Within ML-r²SCAN with HSE06 band edges, F_O in stillwellite-type LaSiBO5 (P3_1) (remark: further charges may be stable) is found to have a charge-state transition level (+1/0) referenced to the VBM of 5.54 eV.

La2Ag3CuAl4 (P-4m2) was studied in ML-DFT (r2SCAN), where its formation energy equals -0.37 eV/atom.